Properties predicted by machine learning for possibly hypothetical materials (not first-principles results)

Calculations on In0.25Ga0.75N/Al0.4375Ga0.5625N on In0.0625Al0.9375N(0001) with ML-HSE06 + spin-orbit coupling (remark: this method failed a lab check) yield a barrier height for electrons going from In0.25Ga0.75N to Al0.4375Ga0.5625N of 1.24 eV.